# Neural-network predictions for possibly hypothetical materials (not calculations)

[ML-DFT (r2SCAN)] Ca2ThAl7 [#99]: optical reflectivity R at 550 nm = 60.2 %
[ML-r²SCAN+rVV10] Ru2As2S [#4]: saturation magnetization = 0.010 T
[ML-r²SCAN+SOC] Fr2CuGe [#63]: valence-band spin-splitting energy = 0.00 meV
[ML-DFT (r2SCAN)] SrAg7Zr5 [#44]: imaginary part of the dielectric constant due to interband transitions at 0.5 eV = 74